Zn(10-10) contact to ML Sb2Te3 | ML-r2SCAN+rVV10 | unrelaxed work of separation: 0.4 J/m²
VPt6Ga (P4/mmm), (100) surface | ML-RPBE | adsorption energy of C by RPBE: 2.2 eV
rhombohedral GaAsO3 (R3m, #160), neutral oxygen monovacancy (V_O), oxygen-rich environment | ML-r2SCAN | formation energy: 3.8 eV
Sr2ZnS3 (Pnma), Pd on Zn's site, in the growth that favours it most | ML-r2SCAN with HSE06 band edges (remark: further charges may be stable) | formation energy with Fermi level in mid gap: 0.6 eV